Note: every value here is a machine-learned estimate of the named method's result; none was calculated or measured. Some random noise has been added.

The value we adopt for the estimated HSE06 pair binding energy (neutral charge states, negative if unbound) of the first-neighbour pair formed by the H_O substitutional defect and interstitial W in SnO is 0.7 eV.
The estimated HSE06 functional places the pair stabilization energy (energy saved by combining two neutral defects into a neutral complex) for the Si vacancy with substitutional Pt on the Si site as its nearest neighbour in SiC (F-43m) at about 1.48 eV.
According to estimated HSE06, the pair stabilization energy (energy saved by combining two neutral defects into a neutral complex) for one Nb atom in place of a host Be atom as a nearest neighbour of interstitial O in wurtzite BeO equals about 5.9 eV.
Going by estimated HSE06, the pair binding strength (energy by which the neutral pair lies below its separate neutral constituents) for the first-neighbour pair formed by the Ta_i defect and the Sc interstitial in HfO2 (P21/c) should be -0.7 eV.
The estimated HSE06 value of the pairing energy (isolated neutral defects minus neutral pair, positive if bound) for the defect formed when a vacancy on the Ga sublattice captures one Cl atom in an interstitial position in wurtzite GaN is 5.1 eV.
